Output of a DFT surrogate for materials that may not exist (not calculations)

Task: estimate the ML-DFT-r2SCAN result for HfSnF₆ (space group No. 1).
Answer: electron band mass 1.34 m₀